Task: estimate the ML-HSE06 result for a Zr-for-Bi substitution in Bi4 O5 Pd1 S5 Si1 (space group Cc) (remark: further charges may be stable).
Answer: transition level above valence band (+1/0) 1.4 eV